Task: estimate the ML-r²SCAN with HSE06 band edges result for the H_i defect in rhombohedral AsGa3O7 [#160] (remark: further charges may be stable).
Answer: (+1/0) defect level above the top of the valence band 4.4 eV